# Surrogate-model predictions for real and hypothetical materials (not first-principles results)

When La2Ag2O2TeS (#99) is calculated with ML-r²SCAN, the vibrational free energy (100 K) is 26 meV/atom.
When a native P interstitial in MgGeP2 (magnesium germanium phosphide) (#122) (in the growth that favours it most) is calculated with ML-r2SCAN with HSE06 band edges (remark: further charges may be stable), the formation energy with Fermi level at valence band top (charge +2) is 1.9 eV.
When Ba3SiS5 (#62) is calculated with ML-r2SCAN+rVV10, the highest longitudinal phonon frequency at gamma is 583 cm-1.
We ran ML-r²SCAN on Cu2ZnNiO5 (#65) and found that its cohesive energy is 4.0 eV/atom.
When Na6NiI8 (#225) is calculated with ML-r2SCAN with spin–orbit coupling, the conduction spin splitting coefficient α is 0.000 eV Å.
We ran ML-r²SCAN on a neutral C vacancy in Hf4ZnC2 (Cmcm) (C-rich) and found that its unrelaxed formation energy is 3.4 eV.
When Ag3PbF7 (Cm) is calculated with ML-r²SCAN, the total infrared intensity is 2003 km/mol.
We ran ML-GGA-PBEsol on Ti7Fe6Co6Ni18Pb3 (#119) and found that its density is 9 g/cm³.
When C8H13F2N3O3S (#4) is calculated with ML-r2SCAN+rVV10 shifted to the HSE06 gap, the refractive index at 589 nm is 1.7.
We ran ML-r²SCAN on BaGeSb3 (#63) and found that its mean interband ε2 from 800 to 2500 nm is 22.
We ran ML-r2SCAN+U on Cs2RaFeCrO8 (#160) and found that its net moment is 0.00 μB/atom.
When a S antisite on the N site in K6Lu3S2NO7 (#2) (in the growth that favours it most) is calculated with ML-r2SCAN with HSE06 band edges (remark: further charges may be stable), the formation energy with Fermi level at valence band top (charge +1) is 0.1 eV.
When CuMg2InSe4 (#8) is calculated with ML-r2SCAN+rVV10, the predicted gap slope with log volume is -3.0 eV.
When Ag2PbInFe8 (P-1) is calculated with ML-HSE06, the predicted band gap with spin-orbit coupling is 0.1 eV.
When BaSrHf2N4 (C2/m) is calculated with ML-HSE06, the reflectance below the gap is 0.18.
We ran ML-r2SCAN+U on Al25FeO39 (P1) and found that its density is 3.8 g/cm³.